Neural-network predictions for possibly hypothetical materials (not simulated directly).

We ran ML-r2SCAN meta-GGA on Ti7Sn3C2 (C2/m) and found that its elastic stiffness C66 is 75.5 GPa.